ML estimates for known or invented materials (not first-principles results):

Cd3In4Se9 (C2) / ML-r²SCAN+rVV10 shifted to the HSE06 gap / birefringence at 589 nm 0.045
NaLiNb2O4 (P-3m1) / ML-r²SCAN shifted to the HSE06 gap / birefringence at 589 nm 1.36
SnMnCl5 (Cc, no. 9) / ML-r²SCAN+U+rVV10 shifted to the HSE06 gap / birefringence at 589 nm 0.43
KAsP2O8 (P-3, no. 147) / ML-r²SCAN shifted to the HSE06 gap / birefringence at 589 nm 0.042
K2SnAs2O6 (P-3m1, no. 164) / ML-r²SCAN shifted to the HSE06 gap / birefringence at 589 nm 0.113
CoRh2F8 (P2_1/c, no. 14) / ML-r²SCAN+U shifted to the HSE06 gap / birefringence at 589 nm 0.170
ZrFe4I6Cl8 (P-1, no. 2) / ML-r²SCAN+rVV10 shifted to the HSE06 gap / birefringence at 589 nm 0.40
Ag2ZnI4 (I-4, no. 82) / ML-r²SCAN shifted to the HSE06 gap / birefringence at 589 nm 0.0080
BiIrF8 (P2_1/m, no. 11) / ML-r²SCAN+rVV10 shifted to the HSE06 gap / birefringence at 589 nm 0.161
Mg6CdFeO8 (Cmmm, no. 65) / ML-r²SCAN+U shifted to the HSE06 gap / birefringence at 589 nm 0.033
Ba7TiNi10Ir7O47 (P63) / ML-r²SCAN+U shifted to the HSE06 gap / birefringence at 589 nm 0.48
SrMg3HfN4 (Cm) / ML-r²SCAN shifted to the HSE06 gap / birefringence at 589 nm 0.073